Surrogate-model predictions

ML-predicted HSE06 run on rhombohedral lanthanum aluminate, pair made of an Ag-on-Al substitution and interstitial Cu finished: E_bind ((Ag_Al–Cu_i)^- from Ag_Al^2- + Cu_i^+, positive = bound) = 0.75 eV
surrogate HSE06 run on 4H-silicon carbide, pair made of a Bi-on-C substitution and a N-on-C substitution finished: E_bind (neutral pair from neutral constituents, positive = bound) = 1.45 eV
estimated HSE06 run on Ge (germanium), pair made of interstitial Cr and interstitial F finished: E_bind (Fermi level in the middle of the gap, positive = bound) = 0.69 eV
surrogate HSE06 run on 2H-molybdenum disulfide, pair made of a Ga-on-Mo substitution and a W-on-Mo substitution finished: E_bind (neutral pair from neutral constituents, positive = bound) = -0.08 eV
surrogate HSE06 run on α-Al2O3 in R-3c, P on O's site next to Ti on Al's site finished: E_bind ((P_O–Ti_Al)^0 from P_O^- + Ti_Al^+, positive = bound) = 1.62 eV
ML-HSE06 run on 2H-tungsten diselenide in No. 194, pair made of a Hf-on-W substitution and a Nb-on-W substitution finished: E_bind ((Hf_W–Nb_W)^0 from Hf_W^0 + Nb_W^- + h⁺, positive = bound) = 0.1 eV
ML-estimated HSE06 run on GaSb (gallium antimonide), pair made of a Sc-on-Ga substitution and a Sn-on-Ga substitution finished: E_bind (Fermi level in the middle of the gap, positive = bound) = 0 eV
ML-predicted HSE06 run on ordered Hf0.5Zr0.5O2 in No. 7, pair made of a P-on-Zr substitution and a W-on-Zr substitution, chemically ordered alloy finished: E_bind ((P_Zr–W_Zr)^+ from P_Zr^+ + W_Zr^0, positive = bound) = 0.25 eV